These calculated values have been blurred a little, so none is exact

Calculations on a nearest-neighbor pair of W at a Hf site and substitutional Ga on the Hf sublattice in HfZrO4 in Pc (an ordered alloy) with approximate HSE06 (remark: a level of Ga_Hf–W_Hf may be missing) yield a -1/-2 thermodynamic level (from VBM) of 4.85 eV.

Calculations on P in interstitial configuration with charge -1 in GaN in P63mc (wurtzite) with approximate r2SCAN (remark: In r2SCAN a form with the displaced host atom further from the guest, or the host further rearranged, lies up to 0.5 eV below the lowest compact form) yield a migration barrier (within the (0 0 1) plane) of 0.94 eV.

Calculations on Ar interstitial, q = 0 in GeO2 (rutile) with approximate r2SCAN yield a migration energy (along [0 0 1]) of 0.65 eV.

Calculations on one H atom in an interstitial position in the first coordination shell of the Ga vacancy in β-Ga2O3 with approximate HSE06 (remark: v_Ga–H_i(+2) can rearrange into a lower defect; the host may rearrange around v_Ga–H_i(+2); v_Ga–H_i can rearrange into a lower defect; v_Ga(+2) can rearrange into a lower defect; the host may rearrange around v_Ga(+2); v_Ga can rearrange into a lower defect) yield an equilibrium binding energy at the host's own trapped hole's level of 0.76 eV.

Calculations on Zr on Hf's site next to interstitial H in baddeleyite-type HfO2 with approximate HSE06 yield a binding energy when E_F lies at the conduction band's bottom of 0.34 eV.

Calculations on S on the O sublattice with Ag at a site normally held by Zn as its nearest neighbour in wurtzite ZnO in P63mc with approximate HSE06 (remark: Ag_Zn–S_O(+5) can rearrange into a lower defect; Ag_Zn–S_O(+5) has rearranged away from the named sites; the host may rearrange around Ag_Zn–S_O(+5); Ag_Zn–S_O(+5) may not be converged) yield a distance of the +5/+3 level below the conduction band of 1.85 eV.

Calculations on substitutional Ga on the Si site directly beside the Si monovacancy in 4H-SiC with approximate HSE06 (remark: Ga_Si–v_Si(0) can rearrange into a lower defect; Ga_Si–v_Si can rearrange into a lower defect; v_Si can rearrange into a lower defect) yield a pair binding energy for a Fermi level at the valence band's top of 0.61 eV.

With approximate HSE06, we obtain for Na_i^+1 in rhombohedral YOF a hopping barrier for long-range diffusion (within the (0 0 1) plane) of 3.65 eV.

Calculations on a nearest-neighbor pair of Ge at a Si site and B replacing a Si atom in α-quartz SiO2 with approximate HSE06 (remark: the host may rearrange around B_Si–Ge_Si(-3); some electrons of B_Si–Ge_Si(-3) may be the host's own; B_Si–Ge_Si(-3) may not be converged) yield a binding energy (positive if they attract) (B_Si(-1) + Ge_Si(-1) + e⁻ → B_Si–Ge_Si(-3)) of 0.91 eV.

With approximate r2SCAN, we obtain for substitutional Al on the Zn sublattice diffusing with a Zn vacancy with charge -1 in zinc-blende ZnS a migration barrier (in all three dimensions) of 1.91 eV.

Calculations on a complex of Ge substituting for C and a H atom at an interstitial site in diamond (C) with approximate HSE06 yield a reaction energy gain for Ge_C(0) + H_i(+1) → Ge_C–H_i(+1) of 0.27 eV.

With approximate HSE06, we obtain for Nb on Zr's site next to interstitial H in monoclinic ZrO2 a pair binding energy at total charge +1 of -0.07 eV.

Calculations on a complex of the Al vacancy and a H atom at an interstitial site in α-Al2O3 with approximate HSE06 (remark: the host may rearrange around v_Al–H_i(-4); v_Al–H_i(-4) may not be converged) yield a ε(-2/-4) above the valence band maximum of 7.14 eV.

Calculations on the -1 state of interstitially diffusing P in zinc-blende AlAs with approximate r2SCAN yield a hopping barrier for long-range diffusion (in all three dimensions) of 1.05 eV.

Calculations on vanadium migration by the interstitial mechanism in La2O3 in P-3m1 (hexagonal, charge +2, unpaired electrons: 3) with approximate HSE06 (remark: The lowest form's or the saddle's largest moves, in the smaller cell and then in HSE06, add up to over 0.8 Å, so HSE06's value is less sure) yield a barrier to migration along the (0 0 1) plane of 2.08 eV.

Calculations on the first-neighbour pair formed by Hf occupying one Si site and B at a site normally held by Si in β-Si3N4 with approximate HSE06 yield a 0/-1 level, VBM-referenced of 0.31 eV.

Calculations on O on N's site next to a vacancy of Si in sinoite (Si2N2O) with approximate HSE06 (remark: O_N–v_Si can rearrange into a lower defect; v_Si can rearrange into a lower defect) yield a charge-conserving binding energy for O_N(+1) + v_Si(0) → O_N–v_Si(+1) of 2.07 eV.

With approximate HSE06, we obtain for the Ta-on-W substitution and N substituting for Se on neighbouring sites in bulk 2H-WSe2 an association energy for N_Se(0) + Ta_W(-1) + h⁺ → N_Se–Ta_W(0) of 0.08 eV.

With approximate HSE06, we obtain for Si on Hf's site next to interstitial H in zircon-type HfSiO4 a binding energy of the +1 complex of 0.78 eV.

Calculations on a vacant In site in bixbyite In2O3 in Ia-3 with approximate HSE06 (remark: v_In(+2) can rearrange into a lower defect; the host may rearrange around v_In(+2); the host may rearrange around v_In(+1)) yield a +2/+1 thermodynamic level below the CBM of 2.08 eV.

Calculations on the 1NN complex of an extra F atom between lattice sites with the Mg-on-Zn substitution in InGaZnO4 in P2/m (an ordered alloy) with approximate HSE06 (remark: Mg_Zn–F_i can rearrange into a lower defect; F_i can rearrange into a lower defect) yield a binding energy evaluated at mid-gap of 0.23 eV.

With approximate HSE06, we obtain for interstitial Sb atoms in charge state +1 in InP in F-43m (zinc-blende) a diffusion barrier (in all three dimensions) of 1.42 eV.

Calculations on the Al_Y-Ge_Y pair in cubic Y2O3 in Ia-3 with approximate HSE06 yield a binding energy (positive if they attract) (between neutral defects) of 0.76 eV.

Calculations on the N_O-Zr_Sc complex in bixbyite Sc2O3 with approximate HSE06 yield an energy of the +3/+2 transition above the valence band top of 1.15 eV.